Surrogate-model predictions (not first-principles results)

| Crystal | Space group | Functional | Result |
|---|---|---|---|
| K3RbLa2Ag2B4O12 | P21/c | ML-r2SCAN | electronic contribution to the dielectric constant from r2SCAN 3.13 |
| lithium calcium magnesium phosphide (Li2CaMgP2) | P-1 | ML-r2SCAN | electronic contribution to the dielectric constant from r2SCAN 6.83 |
| lanthanum gallium oxide (La3GaO6) | Ia-3 | ML-r2SCAN | electronic contribution to the dielectric constant from r2SCAN 4.16 |
| Cs4BaMg3As4 | Pmmm | ML-r2SCAN | electronic contribution to the dielectric constant from r2SCAN 6.51 |
| lanthanum yttrium selenide (La3YSe6) | P2_1 | ML-r2SCAN | electronic contribution to the dielectric constant from r2SCAN 7.24 |
| BaMgZrTiV4O16 | Cm | ML-r2SCAN | high-frequency relative permittivity 4.09 |
| Ba2Ca2Bi2Se | I4/mmm | ML-HSE06 | high-frequency relative permittivity 9.4 |
| barium dititanate | Pnma | ML-r2SCAN | high-frequency relative permittivity 4.38 |
| Rb2NaYGe2Br10 | P21/c | ML-HSE06 | high-frequency relative permittivity 3.45 |
| ordered Ga0.75Al0.25N | Cm | ML-HSE06 | high-frequency relative permittivity 4.87 |
| magnesium zinc tungsten nitride (Mg2ZnWN4) | I-42m | ML-r2SCAN | high-frequency relative permittivity 5.38 |
| Cs4SiGeSb2P2 | P21 | ML-r2SCAN and r2SCAN+rVV10 | high-frequency relative permittivity 5.84 |
| TiSi2N4 | R-3 | ML-HSE06 | high-frequency relative permittivity 5.07 |
| V2GaBiO8 | Cmmm | ML-r2SCANh | high-frequency relative permittivity 6.55 |
| La3Ge2O7Cl3 | R3m | ML-r2SCAN | electronic contribution to the dielectric constant from r2SCAN 3.74 |
| Mg4Al6O12Te | I-43m | ML-r2SCAN | electronic contribution to the dielectric constant from r2SCAN 2.83 |
| Zr-Ru-V-Bi compound Zr2RuVBi2 | I-42d | ML-r2SCAN | high-frequency relative permittivity 21.4 |
| Bi6Cu5O12 | I4mm | ML-HSE06 | high-frequency relative permittivity 6.25 |
| cadmium zinc oxide (CdZn2O3) | Cc | ML-r2SCAN | high-frequency relative permittivity 5.37 |
| barium calcium arsenide (BaCa2As2) | P-3m1 | ML-HSE06 | high-frequency relative permittivity 6.39 |
| BeC2Se | Pmc21 | ML-r2SCAN | electronic contribution to the dielectric constant from r2SCAN 6.46 |
| zirconium(IV) nitride | C2/m | ML-r2SCAN | high-frequency relative permittivity 9.2 |
| magnesium mercury oxide (Mg6HgO8) | Fm-3m | ML-HSE06 | high-frequency relative permittivity 3.67 |
| LiAg3Ge2O6 | P6_322 | ML-r2SCAN | electronic contribution to the dielectric constant from r2SCAN 5.47 |